Neural-network predictions for real and hypothetical materials (not first-principles results)

With ML-HSE06 with spin-orbit coupling where it matters, over all directions, we obtain for Be9BO9N (space group Pnnm, No. 58) an electron effective mass of 0.6 electron masses.

Calculations on NaCoPb2 (space group Cmcm) with ML-r2SCAN yield an estimated band gap of 0.0 eV.

With ML-r2SCAN+rVV10, we obtain for zirconium tantalum oxide glass (Zr0.55Ta0.45O2.225) (remark: a learned potential made the glass) a Young's modulus of 117 GPa.

With ML-r2SCAN, we obtain for indium silicon gallium oxide glass (In0.52Si0.37Ga0.11O1.685) (remark: a learned potential made the glass) a static dielectric constant of 10.

Calculations on tetragonal copper gallium sulfide (101)/hexagonal molybdenum diselenide (0001) with ML-r2SCAN+rVV10 (remark: this method failed a lab check) yield a work of separation of 0.3 J/m².

With ML-r2SCAN, we obtain for phosphorus indium yttrium oxide glass (P0.67In0.25Y0.08O2.17) (remark: a learned potential made the glass) a static dielectric constant of 7.2.

With ML-r2SCAN, we obtain for Hf4C (space group Pmna, No. 53) a bulk modulus of 131 GPa.

Calculations on a film of Ti3Mo on a-SiO2 with ML-r2SCAN (remark: a learned potential made the glass) yield a unrelaxed work of separation of 3.2 J/m².

With ML-r2SCAN, we obtain for H33C24N4ClO12 (space group Pm, No. 6) a static dielectric constant of 4.3.

Calculations on CsBi2VO6 (space group P21) with ML-r2SCAN+rVV10 yield a bulk modulus of 31 GPa.

Calculations on orthorhombic distrontium germanide (100) grown on tetragonal Zr3GeO8 (001) with ML-r2SCAN+rVV10 with HSE06 band edges yield a valence offset (film less substrate) of 4.6 eV.

Calculations on amorphous Ge30S30Te40 with ML-r2SCAN+rVV10 (remark: a learned potential made the glass) yield a density of 4.4 g/cm³.

With ML-r2SCAN with HSE06 band edges, we obtain for HfMo2 on AlN(000-1) (remark: this method failed a lab check) an electron barrier of 1.2 eV.

Calculations on Sc2Ba3O5S (space group C2, No. 5) with ML-r2SCAN yield an electron effective mass of 0.9 electron masses.

Calculations on Pnma YCuS2(100) on C2221 Y3TaO7(100), fit 3 with ML-r2SCAN+rVV10 with HSE06 band edges yield a valence offset (film less substrate) of 2.1 eV.

Calculations on Ca vacancy (Va_Ca) diffusion in ordered Ca0.875Sr0.125TiO3 (space group I4mm, No. 107) (ion charge: 2, path: the easiest) with ML-r2SCAN on a learned potential's paths yield a migration barrier of 2.8 eV.

Calculations on Ge-Se-Ga glass (21 at.% Se and 13 at.% Ga, balance Ge) with ML-r2SCAN+rVV10 (remark: a learned potential made the glass) yield a Young's modulus of 70 GPa.

Calculations on ordered Cd0.5Zn0.5Al2S4 (space group F-43m, No. 216) with ML-r2SCAN yield a formation energy of -1.2 eV per atom.

With ML-r2SCAN+rVV10 with HSE06 band edges, we obtain for the silver (111)/single-layer tungsten disulfide junction (remark: this method failed a lab check) an electron barrier of 0.4 eV.

Calculations on NiBi2Fe3(SrO4)6 (space group P1) with ML-r2SCAN+U yield an electron effective mass of 3 electron masses.

Calculations on the (111) surface plane of Ga2Au4S5 (space group P2_1/c, No. 14) with ML-r2SCAN yield an ionization energy of 5.9 eV.

Calculations on Ti2ON2 (space group Immm, No. 71) with ML-evGW0 yield an estimated band gap of 1.9 eV.

With ML-r2SCAN+rVV10, we obtain for Na3LaSb2S8 (space group C2/c) a hole mass of 2.0 m_e.

With ML-r2SCAN, we obtain for Mn3H (space group I-4m2, No. 119) a formation energy of 0.0 eV per atom.

Calculations on Se-Ge-Sb-Ga glass (26 at.% Ge, 23 at.% Sb and 10 at.% Ga, balance Se) with ML-r2SCAN+rVV10 (remark: a learned potential made the glass) yield a Young's modulus of 33 GPa.

Calculations on MgCdTe2 (space group R-3m) with ML-r2SCAN yield a phonon-limited resistivity at 300 K of 69 μΩ cm.

With ML-r2SCAN+rVV10 with HSE06 band edges, we obtain for scheelite calcium tungstate (101) with a perovskite Ti3AlC (111) overlayer (remark: this method failed a lab check) an electron barrier of 0.7 eV.

Calculations on the (010) surface plane of Pd2NiY6 (space group P2_1/c, No. 14) with ML-PBEsol yield a work function of 3.0 eV.

Calculations on tetragonal Sr2ZnN2 (001) with a hexagonal Ti2AlC (0001) overlayer with ML-r2SCAN+rVV10 with HSE06 band edges (remark: this method failed a lab check) yield an electron barrier of 0.7 eV.

Calculations on tetragonal scandium vanadate (101) with a delafossite PtCoO2 (0001) overlayer with ML-r2SCAN+rVV10 with HSE06 band edges (remark: this method failed a lab check) yield an electron barrier of 0.5 eV.

With ML-PBEsol, we obtain for Ta2O3Sn (space group Pn-3m, No. 224) a bulk modulus of 204 GPa.

With ML-r2SCAN, we obtain for Sn and Zn on each other's sites in Sn2ZnBa (space group Cmcm, No. 63) (charge: 0) an energy to exchange two nearby atoms of 0.6 eV.